Machine-learning estimates, not calculations

We ran estimated HSE06 on silver substituting for silicon next to gallium at a silicon site in silicon (remark: shallow levels aren't counted) and found that its +1/0 level relative to the VBM is 0.12 eV.
When substitutional Ca on the Ge site with Sc substituting for Ge as its nearest neighbour in hexagonal GeO2 is calculated with estimated HSE06 (remark: shallow levels aren't counted), the +1/0 charge-state transition energy above the VBM is 1.3 eV.
When the Al_Hf-O_i pair in baddeleyite-type HfO2 is calculated with surrogate HSE06 (remark: shallow levels aren't counted), the ε(+1/0) − E_V is 1.38 eV.
When the Ti_La substitutional defect immediately neighbouring Na substituting for La in hexagonal La2O3 is calculated with surrogate HSE06 (remark: shallow levels aren't counted), the location of ε(+1/-1) above the valence band edge is 1.13 eV.
We ran estimated HSE06 on Mg in place of one Zn atom paired with substitutional N on the O sublattice in wurtzite ZnO (remark: shallow levels aren't counted) and found that its +3/0 charge-state transition energy above the VBM is 0.45 eV.
When S on O's site next to interstitial O in c-In2O3 is calculated with ML-estimated HSE06 (remark: shallow levels aren't counted), the ε(+5/+2) − E_V is 0.91 eV.
We ran ML-HSE06 on P at a site normally held by F immediately neighbouring interstitial O in CaF2 (Fm-3m) (remark: shallow levels aren't counted) and found that its +4/+3 thermodynamic level (from VBM) is 2.58 eV.
When In on Zn's site next to a vacancy of Te in cubic ZnTe is calculated with ML-predicted HSE06 (remark: shallow levels aren't counted), the (+3/+1) level measured from the valence band maximum is 0.44 eV.
When La on Al's site next to interstitial H in wurtzite AlN (P63mc) is calculated with estimated HSE06 (remark: shallow levels aren't counted), the transition level above valence band (+1/-1) is 3.5 eV.
When a complex of the F_Se substitutional defect and an extra Cu atom between lattice sites at nearest-neighbour separation in 2H-WSe2 (P63/mmc) is calculated with surrogate HSE06 (remark: shallow levels aren't counted), the (0/-1) level measured from the valence band maximum is 1.42 eV.
We ran estimated HSE06 on Li on Si's site next to Zn on Si's site in beta-Si3N4 (remark: shallow levels aren't counted) and found that its -2/-3 thermodynamic level (from VBM) is 2.31 eV.
When Se substituting for O paired with a Ga atom at an interstitial site in beta-Ga2O3 (C2/m) is calculated with ML-HSE06 (remark: shallow levels aren't counted), the ε(+3/+1) referenced to the valence band edge is 3.58 eV.
We ran ML-estimated HSE06 on a complex of the V_O defect and Zn on the Si sublattice at nearest-neighbour separation in alpha-quartz SiO2 (P3221) (remark: shallow levels aren't counted) and found that its transition level above valence band (0/-1) is 4.09 eV.
When a nearest-neighbor pair of Ta in place of one In atom and an O atom occupying a P site in zinc-blende InP is calculated with ML-estimated HSE06 (remark: shallow levels aren't counted), the ε(+2/+1) referenced to the valence band edge is 0.48 eV.
When substitutional Mg on the Hf sublattice next to a missing Si atom in hafnon, HfSiO4 is calculated with ML-estimated HSE06 (remark: shallow levels aren't counted), the E(+1/0) − E_VBM is 0.31 eV.
We ran ML-HSE06 on a single Sn atom replacing Al with the S-on-O substitution as its nearest neighbour in θ-Al2O3 (C2/m) (remark: shallow levels aren't counted) and found that its +3/+1 thermodynamic level (from VBM) is 0.55 eV.